Formula & Symmetry & Case & Theory & Remark & Result \\
\hline
tetragonal WSi2(001)/cubic GeTe(111), lattice match 2 & - & - & ML-r²SCAN+rVV10 with HSE06 band edges & this method failed a lab check & electron barrier 0.3 eV \\
Pd3B/InP(001) Schottky contact & - & - & ML-r²SCAN with HSE06 band edges & this method failed a lab check & electron barrier 0.4 eV \\
In(101) bonded to BN(0001) (layered boron nitride structure) & - & - & ML-r²SCAN+rVV10 with HSE06 band edges & - & electron barrier 2.7 eV \\
hexagonal GaN(11-20)/cubic GaAs(110) interface, lattice match 3 & - & - & ML-r²SCAN+rVV10 & this method failed a lab check & work of separation 1.0 J/m² \\
orthorhombic Ca2Sn(001)/orthorhombic Ta3N5(001) heterojunction & - & - & ML-r²SCAN+rVV10 with HSE06 band edges & - & valence offset (film less substrate) 2.5 eV \\
CaRb3Ge2F9 & P-3m1 & - & ML-r²SCAN+rVV10 & - & hole mass 1.6 m_e \\
TiAlSiO5 & Pnma & - & ML-r²SCAN+U & - & predicted band gap 2.0 eV \\
cubic PdCu3(111)/orthorhombic PdSe2(001) interface & - & - & ML-r²SCAN+rVV10 & this method failed a lab check & work of separation 1.4 J/m² \\
rhodium (Rh) & Fm-3m & dilute Co impurity & ML-r2SCAN meta-GGA & - & heat of solution from its element 0.2 eV \\
La2ZrBe4 & R-3m & Zr and Be on each other's sites, charge: 0 & ML-r2SCAN meta-GGA & - & energy to exchange two nearby atoms 1.6 eV \\
K2Zn2PdO4 & Pbam & - & ML-r2SCAN meta-GGA & - & mean lattice thermal conductivity with one isotope of each element at 300 K by the Boltzmann equation in r2SCAN 3.1 W/(m K) \\
NaTaxNb1−xO3 (x = 0.5)/BaSnO3 interface (substrate: BiIn0.5Y0.5O3(001)) & - & - & an ML model of a dielectric-dependent hybrid + spin-orbit coupling & this method failed a lab check & electron barrier from the first layer into the second -0.7 eV \\
(11-20) Ta3Be4Si4Os surface & P3 & - & ML-r2SCAN meta-GGA & - & work function 4.6 eV \\
(001) Ga6Ca5O14 surface & P21/c & from the bulk band edges & ML-r2SCAN meta-GGA & - & ionization energy 6.2 eV \\
NaLiCo2Pd2O8 & P-1 & - & ML-r²SCAN+U & - & shear modulus 51 GPa \\
SnGa2Al2TeAs2 & P2/m & - & ML-r2SCAN meta-GGA & - & predicted band gap 0.5 eV \\